Surrogate-model predictions

HfO2, P_O–V_O pair in charge state +3, polar orthorhombic
functional: ML-predicted HSE06
kinetic barrier to long-range diffusion: 1.71 eV

SiC, Mg on C moving with a neighbouring V_C carrying total charge -1, 3C
functional: ML-predicted r2SCAN
energy barrier for diffusion (excluding formation): 5.14 eV